Output of a DFT surrogate for real and hypothetical materials (not first-principles results).

We ran ML-r2SCAN meta-GGA on Ag5Al3 [Fmm2, orthorhombic] and found that its density of states at the Fermi energy is 0.252 per eV per atom. When NbV2B2O2 [P213, cubic] is calculated with ML-r2SCAN meta-GGA, the density of states at the Fermi energy is 0.405 per eV per atom. We ran ML-r2SCAN meta-GGA on CaLi6As4 [P-6m2, hexagonal] and found that its density of states at the Fermi energy is 0.111 per eV per atom. When Zr3RuS6 [R-3, rhombohedral] is calculated with ML-r²SCAN+rVV10, the density of states at the Fermi energy is 0.398 per eV per atom. We ran ML-r2SCAN meta-GGA on Y3Pd2Au3 [Pmmm, orthorhombic] and found that its density of states at the Fermi energy is 0.493 per eV per atom. When Pd6Cu2Sb [C2/m, monoclinic] is calculated with ML-r2SCAN meta-GGA, the density of states at the Fermi energy is 0.428 per eV per atom. We ran ML-r2SCAN meta-GGA on W2BeB [Pma2, orthorhombic] and found that its density of states at the Fermi energy is 0.307 per eV per atom. When Y3Ge2In [P4/mmm, tetragonal] is calculated with ML-r2SCAN meta-GGA, the density of states at the Fermi energy is 0.443 per eV per atom. When Zr5PS4 [Immm, orthorhombic] is calculated with ML-r2SCAN meta-GGA, the density of states at the Fermi energy is 0.556 per eV per atom. We ran ML-r2SCAN meta-GGA on Sr3Ag3Zn8 [Immm, orthorhombic] and found that its density of states at the Fermi energy is 0.422 per eV per atom. We ran ML-r2SCAN meta-GGA on Ir2Al [P63/mmc, hexagonal] and found that its density of states at the Fermi energy is 0.487 per eV per atom. When Y2CrAg3Ga4 [P-4m2, tetragonal] is calculated with ML-r2SCAN meta-GGA, the density of states at the Fermi energy is 0.415 per eV per atom.